Estimated by a model fitted to DFT

According to ML-estimated HSE06, a nearest-neighbor pair of a vacant sulfur site and a Ga_S substitution in 2H-WS2 [P63/mmc] (remark: shallow levels aren't counted) has a transition level above valence band (-1/-2) of 1.38 eV.

At the surrogate HSE06 level, a complex of a vacant O site and interstitial N in monoclinic HfO2 (remark: shallow levels aren't counted) shows a transition level above valence band (+5/+4) of 0.64 eV.

According to ML-predicted HSE06, Mn at a site normally held by Si immediately neighbouring a single Mn atom replacing Si in β-Si3N4 (remark: shallow levels aren't counted) has a ε(+1/0) referenced to the valence band edge of 0.87 eV.

According to ML-predicted HSE06, a complex of Mo in place of one Ga atom and a W_Ga substitution in wurtzite GaN (remark: shallow levels aren't counted) has a location of ε(+2/+1) above the valence band edge of 2 eV.